Estimated by a model fitted to DFT

Formula  Theory  Remark  Ideal work of separation [J/m²]
WN (0001) (P-6m2)/K3Sb (10-11) (P6_3/mmc)  surrogate r2SCAN+rVV10  this method failed a lab check: work of separation  1.55
CdTe (110) (F-43m)/CdS (110) (F-43m)  surrogate r2SCAN+rVV10  -  0.3
Cu6Sn5 (110) (C2/c)/MoSe2 (0001) (P6_3/mmc)  surrogate r2SCAN+rVV10  this method failed a lab check: work of separation  0.55
VRh3 (100) (Pm-3m)/Mg (0001) (P6_3/mmc)  surrogate r2SCAN+rVV10  -  3.52
Mg (0001) (P6_3/mmc)/Si3Ge (112) (P-4m2) [diamond structure (110)]  surrogate r2SCAN+rVV10  this method failed a lab check: work of separation  1.85
ScPd3 (110) (Pm-3m)/In (101) (I4/mmm)  surrogate r2SCAN+rVV10  -  2.99
Pb (111)/ZrO2 (100) (polar orthorhombic hafnia structure) interface  surrogate r2SCAN+rVV10  this method failed a lab check: a work of adhesion's change between two substrates  0.45
PdGa (100) (P2_13)/Rh (100) (Fm-3m)  surrogate r2SCAN+rVV10  -  3.68
LaRh (010) (Cmcm)/SnSe2 (0001) (P-3m1)  surrogate r2SCAN+rVV10  this method failed a lab check: work of separation  2.32
Fd-3m LiZn(111) on R-3m KPrS2(0001)  surrogate r2SCAN+rVV10  this method failed a lab check: work of separation  0.57
NiS (11-20) (R3m)/MoSi2 (101) (I4/mmm)  surrogate r2SCAN+rVV10  -  2.13
NdPt2 (110) (Fd-3m)/LaAlO3 (10-14) (R-3c)  surrogate r2SCAN+rVV10  this method failed a lab check: work of separation  2.14
RhSi (100) (P2_13)/ZnGa2S4 (100) (I-4)  surrogate r2SCAN+rVV10  this method failed a lab check: work of separation  0.7
AgLaOS (102) (P4/nmm)/MgWO4 (110) (P2/c)  surrogate r2SCAN+rVV10  -  0.8
P63/mmc Ho(0001) on P-62m Pd2Si(10-10)  surrogate r2SCAN+rVV10  -  3.86
BaPd (010) (Cmcm)/Li (100) (Im-3m)  surrogate r2SCAN+rVV10  -  0.66
Pd3B (010) (Pnma)/SnO2 (101) (P4_2/mnm)  surrogate r2SCAN+rVV10  this method failed a lab check: work of separation  2.01
SrSn (010) (Cmcm)/WP2 (010) (Cmc2_1)  surrogate r2SCAN+rVV10  -  1.29
Li2O (111) (Fm-3m)/HfS2 (0001) (P-3m1)  surrogate r2SCAN+rVV10  -  0.41
FeAl6 (100) (Cmcm)/Ni3Ge (110) (Pm-3m)  surrogate r2SCAN+rVV10  -  4.81
V (110)/TaN-terminated TaN (10−11) (tungsten carbide structure) interface  surrogate r2SCAN+rVV10  this method has passed no lab check, and failed one on pairs that react  4.95
Pd (111) (Fm-3m)/HfMo2 (111) (Fd-3m)  surrogate r2SCAN+rVV10  -  5.33
Sb (0001)/Si-terminated RuSi (111) (caesium chloride type) interface  surrogate r2SCAN+rVV10  this method has passed no lab check, and failed one on pairs that react  0.83
Mo (111) (Im-3m)/CdSe (0001)B (P6_3mc)  surrogate r2SCAN+rVV10  this method failed a lab check: work of separation  2.6
Ta2C (01-11) (P-3m1)/Tm (10-10) (P6_3/mmc)  surrogate r2SCAN+rVV10  -  3.15
TiAlN2 (001) (P4/mmm) [rock salt (100)]/WB2 (10-12) (P6_3/mmc)  surrogate r2SCAN+rVV10  -  3.48
Rh (111) (Fm-3m)/Xe (111) (Fm-3m)  surrogate r2SCAN+rVV10  this method failed a lab check: work of separation  0.26
ScPt (110) (Pm-3m)/IrO2 (100) (P4_2/mnm)  surrogate r2SCAN+rVV10  -  4.68
R-3m Y2C(0001) on Fm-3m NdTe(100)  surrogate r2SCAN+rVV10  -  1.36
R-3m CdCl2(0001) on Fm-3m RbBr(100)  surrogate r2SCAN+rVV10  -  0.16
Hf (0001) (P6_3/mmc)/Pt2Si (112) (I4/mmm)  surrogate r2SCAN+rVV10  -  4.56
Pt3Sn(111) on Ta2Si(112) (CuAl2 structure)  surrogate r2SCAN+rVV10  this method has passed no lab check, and failed one on pairs that react  3.87